Surrogate-model predictions

crystal, method, remark, work of separation [J/m²]
film of Cu(100) on LaZn(110), ML-estimated r²SCAN+rVV10, -, 2.6
film of ScGe(001) on Ta2O5(100), ML-estimated r²SCAN+rVV10, this method failed a lab check: work of separation, 1.5
P-3m1 Sc2C(01-11) on Pnma Ru2Si(001), ML-estimated r²SCAN+rVV10, -, 3.5
film of Mo2B(001) on HfTe3(001), ML-estimated r²SCAN+rVV10, -, 2.5
P63/mmc Zr(10-11) on Pm-3m YPd3(111), ML-estimated r²SCAN+rVV10, -, 3.4
film of Pd4Se(110) on BaWO4(001), ML-estimated r²SCAN+rVV10, this method failed a lab check: work of separation, 0.8
film of CdTe(100) on PtO2(110), ML-estimated r²SCAN+rVV10, -, 1.7
film of TiIr3(110) on Bi2In4S9(001), ML-estimated r²SCAN+rVV10, this method failed a lab check: work of separation, 2.8
film of SrMg(110) on Zn2SnO4(001) [spinel (100)], ML-estimated r²SCAN+rVV10, this method failed a lab check: work of separation, 2.5
R-3m B6As(10-11) on P-3m1 ZrS2(0001), ML-estimated r²SCAN+rVV10, -, 1.1
Pnma IrSi(011) on P6/mmm ZrB2(11-20), ML-estimated r²SCAN+rVV10, -, 4.7
I41md TaP(103) on Fm-3m YH2(111), ML-estimated r²SCAN+rVV10, -, 2